Estimates, from a fitted model

Each compound, then its ML-estimated coefficient of linear thermal expansion [10⁻⁶ K⁻¹]
SnIn6Zr10 is 11
Ga2BiSb is 6.2
BaSn4F12 is 21
tetragonal Y0.25Lu0.75ClO (P4/nmm) is 15
ZnGa2GeS6 is 9